Mg₃Ag gate on ZrO₂ by ML-r²SCAN (remark: a learned potential made the glass) -> unrelaxed W_sep 1.95 J/m²